Rough figures, taken from calculations and perturbed at random

| Compound | Symmetry | Case | Functional | Remark | Result |
|---|---|---|---|---|---|
| Mo | Im-3m | Ag on the Mo site paired with a Mo vacancy, bcc | approximate r2SCAN | - | migration energy (in all three dimensions) 1.59 eV |
| BN | - | In_B bound to a nearest-neighbour B vacancy with charge -3, zinc-blende | approximate r2SCAN | - | hopping barrier for long-range diffusion (in all three dimensions) 3.05 eV |
| SiC | P63mc | B interstitial with charge +3, 4H | approximate HSE06 | - | hopping barrier for long-range diffusion (within the (0 0 1) plane) 1.59 eV |
| HfO2 | P21/c | ruthenium migration by the interstitial mechanism, monoclinic, charge +1, unpaired electrons: 1 | approximate r2SCAN | - | migration barrier (within the (1 0 0) plane) 3.42 eV |
| AlN | P63mc | Ni migration by the interstitial mechanism, wurtzite, charge +2, unpaired electrons: 2 | approximate r2SCAN | - | activation energy for migration (within the (0 0 1) plane) 1.82 eV |
| La2O3 | P-3m1 | vacancy-mediated S_O (V_O partner) with charge 0, hexagonal | approximate HSE06 | At the highest saddle the closed shell isn't the lowest electronic state; In r2SCAN a state with 2 unpaired electrons is lower at the lowest form or the saddle, and no path was calculated in it | migration barrier (within the (0 0 1) plane) 3.38 eV |
| GaP | F-43m | In migration by the vacancy mechanism, zinc-blende, on Ga's site, paired with a vacancy of Ga, charge -3 | approximate r2SCAN | The r2SCAN search in 216 sites also met a path whose top is at only about 2.1 eV | migration barrier (in all three dimensions) 2.08 eV |
| wurtzite GaN | - | Ga-site Sc with an adjacent Ga vacancy [-3] | approximate r2SCAN | - | migration barrier (within the (0 0 1) plane) 1.62 eV |
| Y2O3 | - | -2 state of Ge substituting Y and migrating via a Y vacancy, bixbyite | approximate r2SCAN | - | diffusion barrier (in all three dimensions) 2.35 eV |
| YOF | - | Hf_int, q = +2, rhombohedral, unpaired electrons: 2 | approximate r2SCAN | If the spin changes on the way, to 0 unpaired electrons, the barrier in r2SCAN could be as low as 3.91 eV | long-range migration barrier (within the (0 0 1) plane) 4.35 eV |
| ZnS | F-43m | Mn(i) carrying total charge +2, zinc-blende, unpaired electrons: 5 | approximate r2SCAN | - | activation energy for migration (in all three dimensions) 0.25 eV |
| TiN | - | vacancy-assisted Re on Ti sites (with V_Ti), rock-salt | approximate r2SCAN | - | migration barrier (in all three dimensions) 4.16 eV |
| TiO2 | I41/amd | S_O–V_O pair in charge state +2, anatase | approximate r2SCAN | - | migration enthalpy (in all three dimensions) 2.03 eV |
| zinc-blende GaAs | - | Sc on Ga moving with a neighbouring V_Ga carrying total charge -3 | approximate r2SCAN | - | rate-limiting migration barrier (in all three dimensions) 1.64 eV |
| Si | - | interstitial Hf atoms in charge state 0, diamond-cubic, unpaired electrons: 2 | approximate r2SCAN | If the spin changes on the way, to 0 unpaired electrons, the barrier in HSE06 could be as low as 2.17 eV | migration barrier (in all three dimensions) 1.97 eV |
| bcc W | - | He in interstitial configuration | approximate r2SCAN | - | migration enthalpy (in all three dimensions) 0.04 eV |